crystal & space group & functional & E$_{ad}$ of H using RPBE [eV] \\
\hline
USrZr$_6$(100) & P4/mmm, No. 123 & ML-RPBE & -0.76 \\